Surrogate-model predictions for possibly hypothetical materials

Task: estimate the ML-r2SCAN with HSE06 band edges result for PtGa2 on diamond(001) (remark: this method failed a lab check).
Answer: Schottky barrier to the conduction band 4.7 eV